Machine-learning estimates for real and hypothetical materials (not calculations):

With ML-DFT-r2SCAN, we obtain for Nb8V3N12 (No. 166) an estimated bandgap of 0.0 eV.
With ML-DFT-r2SCAN, we obtain for a neutral O vacancy in BaHf2O5 (Fddd) (O-rich) a defect formation energy of 6.6 eV.
With ML-DFT-r2SCAN, we obtain for Pb2HoAl3O8 (Pn-3m) (at 300 K) a κ_lat without phonon-isotope scattering of 1.7 W/(m·K).
Calculations on non-crystalline Zn0.39Ge0.28W0.26Sn0.07Ox with ML-r2SCAN+rVV10 (remark: a learned potential made the glass) yield an E of 61 GPa.
Calculations on a neutral Te vacancy in MoTe2O7 (Pmn21) (Te-rich) with ML-DFT-r2SCAN yield a defect formation energy of 6.0 eV.
Calculations on a dilute Cu solute in ω-Hf with ML-DFT-r2SCAN yield an impurity solution energy relative to its pure element of 0.7 eV.
With ML-r2SCAN+rVV10, we obtain for a stack of two PtS monolayers (remark: this method failed a lab check) a separation work of 0.54 J/m^2.
Calculations on F-terminated diamond(001) with a PtSn overlayer with ML-r2SCAN with HSE06 band edges (remark: this method failed a lab check) yield an electron Schottky barrier of 1.5 eV.